Estimated by a model fitted to DFT

Mo(110) on O-ended PtCoO2(0001) (delafossite structure) / surrogate r²SCAN+rVV10 (remark: this method has passed no lab check, and failed one on pairs that react) / W<sub>sep</sub> 4.33 J/m^2
LaBO<sub>3</sub>(101) on Bi<sub>12</sub>GeO<sub>20</sub>(100) / surrogate r²SCAN+rVV10 / W<sub>sep</sub> 0.77 J/m^2
TaAs<sub>2</sub>(20-1) on Cu<sub>3</sub>Sn(001) / surrogate r²SCAN+rVV10 / W<sub>sep</sub> 1.63 J/m^2
Ca(100) on Nb(100) / surrogate r²SCAN+rVV10 / W<sub>sep</sub> 1.71 J/m^2
Ce(001)/PtSi(011) (MnP structure) / surrogate r²SCAN+rVV10 (remark: this method has passed no lab check, and failed one on pairs that react) / W<sub>sep</sub> 3.31 J/m^2
Ba<sub>2</sub>Bi<sub>2</sub>O<sub>5</sub>(100) on RbNdO<sub>2</sub>(0001) / surrogate r²SCAN+rVV10 / W<sub>sep</sub> 0.44 J/m^2
CuSe<sub>2</sub>(010) on ZrS<sub>3</sub>(001) / surrogate r²SCAN+rVV10 (remark: this method failed a lab check: work of separation) / W<sub>sep</sub> 0.31 J/m^2
hexagonal La(0001) on Nb<sub>5</sub>Ge<sub>3</sub>(110) / surrogate r²SCAN+rVV10 / W<sub>sep</sub> 2.89 J/m^2
Ti(10-10) on YSi(010) / surrogate r²SCAN+rVV10 / W<sub>sep</sub> 2.47 J/m^2
ZnTe(110) on CaCN<sub>2</sub>(01-12) / surrogate r²SCAN+rVV10 / W<sub>sep</sub> 0.33 J/m^2
Pn-3m Cu2O(111) on Fm-3m PbSe(110) / surrogate r²SCAN+rVV10 / W<sub>sep</sub> 0.94 J/m^2
ScSe(100) on SrTiO<sub>3</sub>(100) / surrogate r²SCAN+rVV10 (remark: this method failed a lab check: work of separation) / W<sub>sep</sub> 1.99 J/m^2
Fm-3m HfC(100) on I4/mmm TiGa3(001) / surrogate r²SCAN+rVV10 / W<sub>sep</sub> 2.4 J/m^2
Ta<sub>3</sub>S<sub>2</sub>(010) on AlB2-type YSi<sub>2</sub>(10-11) / surrogate r²SCAN+rVV10 / W<sub>sep</sub> 0.57 J/m^2
Os(10-11) on AgAlSe<sub>2</sub>(110) / surrogate r²SCAN+rVV10 (remark: this method failed a lab check: work of separation) / W<sub>sep</sub> 2.46 J/m^2
Pt<sub>3</sub>Ge(112) on Ta<sub>2</sub>C(01-11) / surrogate r²SCAN+rVV10 / W<sub>sep</sub> 4.2 J/m^2